These calculated values have been blurred a little, so none is exact

wurtzite aluminum nitride, (Sc(Al)–Li(Al)) defect complex / approximate HSE06 / binding energy (positive if they attract) (Li_Al(-2) + Sc_Al(0) → Li_Al–Sc_Al(-2)): 0.54 eV
monoclinic ZrO2 (P21/c), Ti on Zr's site next to a vacancy of O / approximate HSE06 / binding energy (positive if they attract) (Ti_Zr(-1) + v_O(0) → Ti_Zr–v_O(-1)): 0.14 eV
β-silicon carbide, (O(C)–B(C)) defect complex / approximate HSE06 / binding energy (positive if they attract) (Fermi level at mid-gap): 1.03 eV